# Neural-network predictions for materials that may not exist (not simulated directly)

ML-r2SCAN gives Sc9Co6Sn4Ge4 (space group Pm) an absorptive part ε2 of the interband dielectric function averaged from 800 to 2500 nm of 26.9. ML-r2SCAN predicts that Ti4IrPd2Ag (space group R-3m) has an absorptive part ε2 of the interband dielectric function averaged from 800 to 2500 nm of 45.1. ML-r2SCAN gives Mg2GaAu4Zn (space group P4/mmm, No. 123) an absorptive part ε2 of the interband dielectric function averaged from 800 to 2500 nm of 35.0. ML-r2SCAN predicts that AcGaPtZn2 (space group Imm2, No. 44) has an absorptive part ε2 of the interband dielectric function averaged from 800 to 2500 nm of 44.2. ML-r2SCAN predicts that LaY3Fe3CoTe12 (space group P6/m) has an absorptive part ε2 of the interband dielectric function averaged from 800 to 2500 nm of 12.2. ML-r2SCAN gives CaPd4In6 (space group I-42m) an absorptive part ε2 of the interband dielectric function averaged from 800 to 2500 nm of 31.4. ML-r2SCAN predicts that Ca2V3In6 (space group P-62m) has an absorptive part ε2 of the interband dielectric function averaged from 800 to 2500 nm of 32.8. ML-r2SCAN gives HfAl3CoSi19 (space group P4/nmm, No. 129) an absorptive part ε2 of the interband dielectric function averaged from 800 to 2500 nm of 25.9. ML-r2SCAN gives Rh9OsZn2 (space group P4/mmm, No. 123) an absorptive part ε2 of the interband dielectric function averaged from 800 to 2500 nm of 90.3. ML-r2SCAN gives VOsIr6 (space group P4/mmm) an absorptive part ε2 of the interband dielectric function averaged from 800 to 2500 nm of 67.8. ML-r2SCAN gives PdInGa2 (space group P3m1, No. 156) an absorptive part ε2 of the interband dielectric function averaged from 800 to 2500 nm of 45.9. ML-r2SCAN predicts that La3Al2 (space group P4/mmm) has an absorptive part ε2 of the interband dielectric function averaged from 800 to 2500 nm of 41.7. ML-r2SCAN predicts that Mg2Sc2TiInPd4 (space group P2/m) has an absorptive part ε2 of the interband dielectric function averaged from 800 to 2500 nm of 40.9. ML-r2SCAN predicts that Sc2TaAu (space group P4/mmm) has an absorptive part ε2 of the interband dielectric function averaged from 800 to 2500 nm of 38.1. ML-r2SCAN predicts that Ba9Ga27Ag2Pd6 (space group Pm, No. 6) has an absorptive part ε2 of the interband dielectric function averaged from 800 to 2500 nm of 39.9. ML-r2SCAN gives Y3MnO7 (space group P4mm, No. 99) an absorptive part ε2 of the interband dielectric function averaged from 800 to 2500 nm of 2.4.